Calculated results with some random noise added

Si in Fd-3m, Zn in interstitial configuration with charge 0, diamond-cubic by approximate r2SCAN → energy barrier for diffusion (excluding formation) (in all three dimensions) 0.83 eV